Surrogate-model predictions

1. BaAg₂(112) (Imma)/SiC(110) (F-43m) interface: ML-estimated r2SCAN+rVV10 (remark: this method failed a lab check: work of separation) work of separation 1.88 J/m²
2. RuO₂(110) (P4₂/mnm)/ScAl₃(100) (Pm-3m) interface: ML-estimated r2SCAN+rVV10 work of separation 4.03 J/m²